Calculated results with some random noise added

* monoclinic HfO2, complex of Si occupying one Hf site and a single F interstitial at nearest-neighbour separation: approximate HSE06 (remark: the host may rearrange around Si_Hf–F_i(0); Si_Hf–F_i can rearrange into a lower defect; the host may rearrange around F_i(0); F_i can rearrange into a lower defect) binding energy (positive if they attract) (between neutral defects) 0.83 eV
* silicon, 1NN complex of a single N atom replacing Si with N at a site normally held by Si: approximate HSE06 binding energy (positive if they attract) (Fermi level at mid-gap) 2.91 eV
* bulk hexagonal BN, magnesium substituting for boron beside beryllium replacing a boron atom: approximate HSE06 (remark: Be_B–Mg_B(0) has rearranged away from the named sites) binding energy (positive if they attract) (Be_B(-1) + Mg_B(+1) → Be_B–Mg_B(0)) 0.92 eV
* sapphire (Al2O3), Ge_Al substitutional defect in the first coordination shell of substitutional Ga on the Al site: approximate HSE06 transition level above valence band (+1/-1) 5.3 eV